Estimated by a model fitted to DFT

Q: What does ML-predicted r2SCAN+rVV10 give for Zn(0001) on Mo-ended Mo2B(001) (CuAl2 structure) (remark: this method has passed no lab check, and failed one on pairs that react)?
A: The separation work is 3.3 J/m2.

Q: What does ML-predicted r2SCAN+rVV10 give for tetragonal CuAlS2 (110) covered by cubic TiIr3 (100) (remark: this method failed a lab check: work of separation)?
A: The ideal work of separation (W_sep) is 2.3 J/m2.

Q: What does ML-predicted r2SCAN+rVV10 give for hexagonal TaSi2 (0001) covered by tetragonal Pa (110)?
A: The ideal work of separation (W_sep) is 3.9 J/m2.

Q: What does ML-predicted r2SCAN+rVV10 give for cubic Ca3SnO (110) covered by cubic CuS2 (110) (remark: this method failed a lab check: work of separation)?
A: The ideal work of separation (W_sep) is 2.2 J/m2.

Task: estimate the ML-predicted r2SCAN+rVV10 result for a Cd (0001) coating on In2O3 (11−20) (corundum type) (remark: this method failed a lab check: a work of adhesion's change between two substrates).
Answer: separation work 0.9 J/m2

Task: estimate the ML-predicted r2SCAN+rVV10 result for F-43m ZnTe(110) on I4/mcm RbN3(001).
Answer: ideal work of separation (W_sep) 0.5 J/m2

Task: estimate the ML-predicted r2SCAN+rVV10 result for cubic AlP (110) covered by cubic ScAuSn (110).
Answer: ideal work of separation (W_sep) 1.5 J/m2

Q: What does ML-predicted r2SCAN+rVV10 give for orthorhombic SrCaSi (001) covered by hexagonal La (0001) (remark: this method failed a lab check: work of separation)?
A: The ideal work of separation (W_sep) is 1.3 J/m2.